Properties predicted by machine learning for known or invented materials (not calculations):

ML-r2SCAN with HSE06 band edges run on Ir2Si on ZnO(10-10) (remark: this method failed a lab check) finished: electron barrier = -0.12 eV
an ML model of the study of a defect (r2SCAN, against HSE06's band edges, with one trapped carrier's self-interaction removed) run on hexagonal STO (SrTiO3) in P63/mmc, point defect F_i (remark: further charges may be stable) finished: defect's formation energy in mid-gap, under the growth that favours it = 2.17 eV